{"compound": "Bi2FeRhO6", "space_group": "P1", "method": "ML-r2SCAN+U", "mean electron mass [electron masses]": 1.5}
{"compound": "Rb2Te3", "space_group": "Immm", "method": "ML-DFT-r2SCAN", "mean electron mass [electron masses]": 0.3}